## Mg(0001)/monolayer GeS contact
ML-r²SCAN+rVV10 with HSE06 band edges results
remark: this method failed a lab check
n-type barrier height: 0.7 eV

## amorphous Sn30Ge14S56 (at.%)
ML-r²SCAN+rVV10 results
remark: a learned potential made the glass
formation energy: -0.3 eV per atom

## amorphous Ge7Te22Se71 (at.%)
ML-r²SCAN+rVV10 results
remark: a learned potential made the glass
Young modulus: 14 GPa

## Al3Mg–a-Al2O3 interface
ML-r²SCAN results
remark: a learned potential made the glass
unrelaxed work of separation: 1.6 J m-2

## TiAl3(101) on FeF2(110)
ML-r²SCAN+rVV10 with HSE06 band edges results
remark: this method failed a lab check
n-type barrier height: 2.0 eV

## (310)-oriented ordered Rb0.25Na0.75PaO3 surface in Im-3, no. 204, from the bulk band edges
ML-HSE06 results
ionization potential: 6.0 eV

## SnSr2S4 in Immm, no. 71, at 300 K
ML-r²SCAN+rVV10 results
κ_L (isotopically pure): 2.3 W/m-K

## Al16Ni2Hg3As12S11 in Pc
ML-rev-vdW-DF2 results
ΔE_f: -0.6 eV per atom

## LaBa2SbO6 in Fm-3m, no. 225
ML-evGW0 results
predicted VBM–CBM gap: 6.7 eV

## WAgK2O6 in C2/m, no. 12
ML-r²SCAN+U results
ΔE_f: -1.6 eV per atom

## Zn2CdBe2S5 in Cmc21, no. 36
ML-HSE06 results
ΔE_f: -1.0 eV per atom

## ZrMoSe4 bilayer
ML-r²SCAN+rVV10 results
remark: this method failed a lab check
work of separation: 0.33 J m-2

## La2SiO5(10-1) with a Cs2O(0001) overlayer
ML-r²SCAN+rVV10 with HSE06 band edges results
band offset VBM(Cs2O) − VBM(La2SiO5): 3.8 eV

## NbS2/monolayer Bi2Se3 contact
ML-r²SCAN+rVV10 results
unrelaxed work of separation W_sep: 0.3 J m-2

## Be(0001)/LiTaO3(11−20) stack
ML-r²SCAN+rVV10 with HSE06 band edges results
n-type barrier height: 1.1 eV

## CuHfIn in Pmn21, no. 31
ML-r²SCAN+rVV10 results
predicted VBM–CBM gap: 0.0 eV